Approximate values from a learned model for real and hypothetical materials

We ran ML-DFT-r2SCAN on a (211)-oriented orthorhombic Rh8Pt7MnLa7Ca surface in Imma, No. 74 and found that its surface energy γ is 1.38 J m-2.

When the (001) surface of Fe5Cu in Cmmm is calculated with ML-DFT-r2SCAN, the surface energy γ is 2.32 J m-2.

We ran ML-r²SCAN+U on a (210)-oriented cubic MoNaFr2F6 surface in Fm-3m, No. 225 and found that its surface energy γ is 0.47 J m-2.

We ran ML-DFT-r2SCAN on the (11-20) surface of Ba9Sn5Br16 in P3m1 and found that its surface energy γ is 0.25 J m-2.

We ran ML-DFT-r2SCAN on a (01-11)-oriented trigonal SrCsAsO3 surface in P3, No. 143 and found that its surface energy γ is 0.33 J m-2.

We ran ML-DFT-r2SCAN on a (010)-oriented monoclinic TiHf2C2 surface in C2/m, No. 12 and found that its surface energy γ is 2.02 J m-2.

When a (001)-oriented tetragonal Au4Pt3Pd surface in P4/mmm, No. 123 is calculated with ML-DFT-PBEsol, the surface energy γ is 1.37 J m-2.

When a (11-22)-oriented hexagonal MoU2 surface is calculated with ML-r²SCAN+rVV10, the surface energy γ is 2.66 J m-2.

We ran ML-DFT-r2SCAN on a (221)-oriented tetragonal Ag2Nb3 surface in P4/mbm, No. 127 and found that its surface energy γ is 1.78 J m-2.

When the (10-12) surface of YMnCo3B in P6/mmm is calculated with ML-DFT-r2SCAN, the surface energy γ is 2.15 J m-2.

We ran ML-DFT-PBEsol on the (110) surface of Sr7Hf3N2 in Cmmm and found that its surface energy γ is 0.47 J m-2.

When a (001)-oriented tetragonal RhCaGe surface in P4/nmm, No. 129 is calculated with ML-r²SCAN+rVV10, the surface energy γ is 0.58 J m-2.

We ran ML-r²SCAN+rVV10 on a (107)-oriented tetragonal Co6SiP2 surface in I4/mmm, No. 139 and found that its surface energy γ is 2.16 J m-2.

When the (010) surface of ZnSiP2 in Pmc21 is calculated with ML-DFT-r2SCAN, the surface energy γ is 0.63 J m-2.

We ran ML-DFT-r2SCAN on a (301)-oriented tetragonal InPd8 surface in I4/mmm, No. 139 and found that its surface energy γ is 1.43 J m-2.

When the (010) surface of AgCu2AlSe4 in Cc is calculated with ML-DFT-r2SCAN, the surface energy γ is 0.38 J m-2.